Predictions of a model fitted to DFT (not simulated directly):

A (010) slab of monoclinic MnSb<sub>2</sub>O<sub>6</sub>Se (space group C2/c, monoclinic) (from the bulk band edges) was studied in ML-HSE06 hybrid DFT, where its VBM depth below vacuum equals 6.06 eV.
A neutral tellurium monovacancy in tetragonal AgCd<sub>2</sub>GaTe<sub>4</sub> (space group I-42m, tetragonal) (under tellurium-rich conditions) was studied in ML-r²SCAN+rVV10, where its E<sub>form</sub> equals 2.51 eV.
Within ML-r2SCAN meta-GGA, tetragonal Mg<sub>14</sub>In<sub>2</sub>RuAu<sub>4</sub> (space group I4/mmm, tetragonal) is found to have a Drude plasma frequency of 4.45 eV.
Within ML-r²SCAN with hybrid band edges, amorphous Y0.8Hf0.2O1.6 on GaN (remark: a learned potential made the glass; this method failed a lab check) is found to have a conduction band discontinuity (Y<sub>0.8</sub>Hf<sub>0.2</sub>O<sub>1.6</sub> relative to GaN) of 1.49 eV.
amorphous germanium strontium magnesium oxynitride (Sr/(Ge+Sr+Mg) = 0.35, Mg/(Ge+Sr+Mg) = 0.05, N/(N+O) = 0.27) was studied in ML-r2SCAN meta-GGA (remark: a learned potential made the glass), where its formation energy per atom (ΔE<sub>f</sub>) equals -2.05 eV/atom.
the YB<sub>12</sub>/3C-SiC(110) metal-semiconductor junction was studied in ML-r2SCAN meta-GGA, where its areal energy density of the interface equals 2.41 J/m².
A (11-20) slab of rhombohedral Na<sub>9</sub>RhSi<sub>6</sub>O<sub>18</sub> (space group R3c, rhombohedral) was studied in ML-r²SCAN+rVV10, where its VBM depth below vacuum equals 3.63 eV.
Vanadium on the zinc site in cubic zinc oxide (space group F-43m, cubic) was studied in an ML model of the study of a defect (r²SCAN, against HSE06's band edges) (remark: further charges may be stable), where its defect formation enthalpy at mid-gap E<sub>F</sub> under the growth conditions most favourable to the defect equals -0.95 eV.